{"compound": "BaGaBi", "space_group": "P3m1", "system": "neutral Ga vacancy, Ga-rich", "method": "ML-r²SCAN+rVV10", "E_form [eV]": 0.53}
{"compound": "ordered Ga0.75Al0.25P", "space_group": "I-42m, No. 121", "method": "ML-HSE06 with spin-orbit coupling where it matters, averaged at 300 K, over all directions", "direction-averaged hole mass from HSE06 [m_0]": 0.50}
{"compound": "InAs/In0.5Ga0.5As0.5Sb0.5 heterostructure on In0.82Al0.18As(001)", "method": "ML-HSE06 + spin-orbit coupling", "remark": "this method failed a lab check", "valence band lineup (first layer measured from the second layer) [eV]": -0.37}
{"compound": "Ti2Ga3 on 3C-SiC(001)", "method": "ML-r2SCAN", "interface energy E_int [J m-2]": 2.02}
{"compound": "cubic Ir(111)/trigonal Ge2Sb2Te5(0001) stack", "method": "ML-r²SCAN+rVV10 with HSE06 band edges", "remark": "this method failed a lab check", "barrier height ΦBn [eV]": 0.09}
{"compound": "LuPSe4", "space_group": "C2/c, No. 15", "method": "ML-r²SCAN+rVV10", "me* [m_0]": 0.71}
{"compound": "GaSbTe3", "space_group": "R3m, No. 160", "system": "(11-20)-oriented surface", "method": "ML-RPBE", "DFT (RPBE) adsorption energy for H* [eV]": 0.39}
{"compound": "Cu2HgSiTe2Se2", "space_group": "C2", "system": "N on Te's site", "method": "ML-HSE06", "remark": "further charges may be stable", "acceptor ionization energy (0/-) [eV]": 0.02}
{"compound": "GaP1−xSbx (x = 0.6875)/Al0.3125Ga0.6875As0.4375Sb0.5625 heterostructure on GaAs0.5P0.5(110)", "method": "ML-HSE06 + spin-orbit coupling", "remark": "this method failed a lab check", "conduction band lineup (second layer measured from the first layer) [eV]": 0.10}
{"compound": "Sc2CuAs", "space_group": "Amm2, No. 38", "system": "(001)-oriented surface", "method": "ML-RPBE", "DFT (RPBE) adsorption energy for H* [eV]": -0.38}
{"compound": "a-Al2O3-SiO2-MgO-TiO2 (molar ratio 28.2:42.3:23.1:6.4)", "method": "an ML model of a learned potential", "density ρ [g/cm³]": 2.65}
{"compound": "Nb (columbium)", "system": "dilute Pd impurity", "method": "ML-r2SCAN", "solution energy E_sol (elemental solute reference) [eV]": -0.89}
{"compound": "Pr4Ni25", "space_group": "P-3", "method": "ML-r2SCAN", "formation energy [eV/atom]": -0.13}
{"compound": "a-Si0.63Mg0.29Ca0.08O1.13N0.34", "method": "ML-r²SCAN+rVV10", "remark": "a learned potential made the glass", "formation energy relative to the pure elements [eV/atom]": -2.55}
{"compound": "Li15HoPd10W", "space_group": "P-62m, No. 189", "system": "(10-10)-oriented surface", "method": "ML-r2SCAN", "F adsorption energy (r2SCAN) [eV]": -2.68}
{"compound": "Y8Al7VO24", "space_group": "P-1, No. 2", "system": "(011)-oriented surface, from the bulk band edges", "method": "ML-HSE06", "ionization energy [eV]": 5.45}
{"compound": "TlSrO2Br", "space_group": "P2_1/m, No. 11", "system": "strontium vacancy (V_Sr) diffusion, ion charge: 3, path: the easiest", "method": "ML-HSE06 on a learned potential's paths", "migration barrier Em [eV]": 1.31}
{"compound": "SiC (carborundum)", "space_group": "F-43m, No. 216", "system": "boron replacing carbon (BC)", "method": "ML-r²SCAN with HSE06 band edges", "remark": "further charges may be stable", "acceptor ionization energy (0/-) [eV]": 0.78}
{"compound": "Tl2MoO6", "space_group": "P2/m, No. 10", "method": "ML-HSE06", "formation energy [eV/atom]": -1.10}
{"compound": "a-Ta2O5-MgO-SiO2 (molar ratio 35.1:32.4:32.4)", "method": "ML-r2SCAN", "remark": "a learned potential made the glass", "predicted Eg including tail states [eV]": 3.81}
{"compound": "TbHfAlCu3Sn", "space_group": "C2/m, No. 12", "method": "ML-r2SCAN", "incompressibility [GPa]": 114}
{"compound": "Hf4Cu3SnGe2Pd8", "space_group": "P63/mmc", "method": "ML-r2SCAN", "formation energy [eV/atom]": -0.59}
{"compound": "stack with a mixed oxide of aluminum (50%) and vanadium (50%) between amorphous SiO2 and amorphous HfO2", "method": "ML-r2SCAN", "remark": "a learned potential made the glass; this method failed a lab check; the HfO2 is largely crystalline", "ΔVth [V]": 0.029}
{"compound": "ordered Ti0.2Zr0.8C", "space_group": "I4/mmm, No. 139", "method": "ML-r2SCAN", "electron-phonon resistivity at 300 K [μΩ cm]": 19.3}